Task: estimate the ML-r2SCAN+rVV10 result for amorphous Hf42Al39Si19 oxide (remark: a learned potential made the glass).
Answer: Young modulus 132 GPa

Task: estimate the ML-r2SCAN+rVV10 result for amorphous Te73Fe14Ti13 oxide (remark: a learned potential made the glass).
Answer: Young modulus 51.5 GPa

Task: estimate the ML-r2SCAN+rVV10 result for Mn34C66 glass (density 2.789 g/cm³) (remark: a learned potential made the glass).
Answer: Young modulus 363 GPa

Task: estimate the ML-r2SCAN+rVV10 result for Si20C76H4 glass (density 2.841 g/cm³) (remark: a learned potential made the glass).
Answer: Young modulus 336 GPa

Q: What does ML-r2SCAN+rVV10 give for amorphous Lu50Sn45In5 oxide (remark: a learned potential made the glass)?
A: The Young modulus is 122 GPa.

Task: estimate the ML-r2SCAN+rVV10 result for 51SiO2·49ZrO2 glass (remark: a learned potential made the glass).
Answer: Young modulus 87 GPa

Q: What does ML-r2SCAN+rVV10 give for amorphous In50Sn42Si8 oxide (remark: a learned potential made the glass)?
A: The Young modulus is 112 GPa.

Q: What does ML-r2SCAN+rVV10 give for Si0.71La0.29O0.604N0.834 glass (remark: a learned potential made the glass)?
A: The Young modulus is 124 GPa.

Task: estimate the ML-r2SCAN+rVV10 result for Si0.94B0.06O0.281N1.126 glass (remark: a learned potential made the glass).
Answer: Young modulus 225 GPa

Q: What does ML-r2SCAN+rVV10 give for Si0.63Y0.24W0.13O1.223N0.524 glass (remark: a learned potential made the glass)?
A: The Young modulus is 108 GPa.

Q: What does ML-r2SCAN+rVV10 give for amorphous C60In29H11 at 2.656 g/cm³ (remark: a learned potential made the glass)?
A: The Young modulus is 199 GPa.

Q: What does ML-r2SCAN+rVV10 give for amorphous Si24H53N23 at 1.526 g/cm³ (remark: a learned potential made the glass)?
A: The Young modulus is 32.4 GPa.

Task: estimate the ML-r2SCAN+rVV10 result for Ge43As11Se46 glass (remark: a learned potential made the glass).
Answer: Young modulus 29.5 GPa

Task: estimate the ML-r2SCAN+rVV10 result for amorphous La84Mo16 oxide (remark: a learned potential made the glass).
Answer: Young modulus 75 GPa

Q: What does ML-r2SCAN+rVV10 give for amorphous Sc69Zr24Al7 oxide (remark: a learned potential made the glass)?
A: The Young modulus is 140 GPa.

Q: What does ML-r2SCAN+rVV10 give for Sr4Ge23Se26S47 glass (remark: a learned potential made the glass)?
A: The Young modulus is 14.0 GPa.

Task: estimate the ML-r2SCAN+rVV10 result for 60.4ZnO-25.8In2O3-13.8ZrO2 glass (mol%) (remark: a learned potential made the glass).
Answer: Young modulus 104 GPa

Task: estimate the ML-r2SCAN+rVV10 result for B56N44 glass (density 2.425 g/cm³) (remark: a learned potential made the glass).
Answer: Young modulus 253 GPa

Task: estimate the ML-r2SCAN+rVV10 result for amorphous Si30C70 at 2.468 g/cm³ (remark: a learned potential made the glass).
Answer: Young modulus 216 GPa

Task: estimate the ML-r2SCAN+rVV10 result for 30.4Ga2O3-24Al2O3-40TeO2-5.6Bi2O3 glass (mol%) (remark: a learned potential made the glass).
Answer: Young modulus 82 GPa

Q: What does ML-r2SCAN+rVV10 give for amorphous Se52Ge11P13S24 (remark: a learned potential made the glass)?
A: The Young modulus is 13.0 GPa.

Q: What does ML-r2SCAN+rVV10 give for Ga16Sn8Te47S29 glass (remark: a learned potential made the glass)?
A: The Young modulus is 25.1 GPa.

Task: estimate the ML-r2SCAN+rVV10 result for TaO1.383N0.745 glass (remark: a learned potential made the glass).
Answer: Young modulus 131 GPa

Task: estimate the ML-r2SCAN+rVV10 result for 49.7TiO2-18.3La2O3-32HfO2 glass (mol%) (remark: a learned potential made the glass).
Answer: Young modulus 109 GPa